At the ML-DD-RSH-CAM level, lanthanum substituting for barium in barium metagermanate (C2/c, No. 15) (remark: further charges may be stable) shows a (0/+) thermodynamic transition level above the valence band edge of 6.72 eV. According to ML-HSE06 hybrid DFT, fluorine substituting for oxygen in magnesium pyrovanadate (P2₁/c, No. 14) (remark: further charges may be stable) has a (0/+) thermodynamic transition level above the valence band edge of 2.44 eV. According to ML-HSE06 hybrid DFT, N on O's site in MgZn7O8 (Cm) (remark: further charges may be stable) has a (0/+) thermodynamic transition level above the valence band edge of 0.39 eV. According to ML-r2SCAN with HSE06 band edges, O on F's site in BaMg2(CO3)2F2 (Cmcm) (remark: further charges may be stable) has a (0/+) thermodynamic transition level above the valence band edge of 0.30 eV. According to ML-HSE06 hybrid DFT, S on Zn's site in Hf3Al2Zn3Pd3S12 (P42) (remark: further charges may be stable) has a (0/+) thermodynamic transition level above the valence band edge of 0.31 eV. At the ML-r2SCAN with HSE06 band edges level, nickel substituting for niobium in scandium orthoniobate (P2/c, No. 13) (remark: further charges may be stable) shows a (0/+) thermodynamic transition level above the valence band edge of 1.24 eV. According to ML-r2SCAN with HSE06 band edges, interstitial H in Ba5V3O12F (P63/m) (remark: further charges may be stable) has a (0/+) thermodynamic transition level above the valence band edge of 3.90 eV. According to ML-HSE06 hybrid DFT, a phosphorus-on-germanium antisite defect in Al1 Ge1 P1 Sr2 (P2₁/m, No. 11) (remark: further charges may be stable) has a (0/+) thermodynamic transition level above the valence band edge of 0.63 eV. According to ML-r2SCAN with HSE06 band edges, an oxygen interstitial in O8 Ti3 Zn2 (P31c, No. 159) (remark: further charges may be stable) has a (0/+) thermodynamic transition level above the valence band edge of 1.35 eV. At the ML-HSE06 hybrid DFT level, zirconium substituting for indium in Ga1 In1 P2 (I4̄2d, No. 122) (remark: further charges may be stable) shows a (0/+) thermodynamic transition level above the valence band edge of 1.34 eV. According to ML-HSE06 hybrid DFT, silicon substituting for carbon in Al1 Be1 C2 Sc1 (P3m1, No. 156) (remark: further charges may be stable) has a (0/+) thermodynamic transition level above the valence band edge of 0.11 eV. At the ML-r2SCAN+rVV10 with HSE06 band edges level, an interstitial hydrogen atom in Mo1 Se2 Te2 W1 (P6̄m2, No. 187) (remark: further charges may be stable) shows a (0/+) thermodynamic transition level above the valence band edge of 1.01 eV.